Compound; Space group; Functional; Average interband dielectric loss factor ε″ over the 800–2500 nm band
HfRhOIn; F-43m, #216; ML-DFT-r2SCAN; 19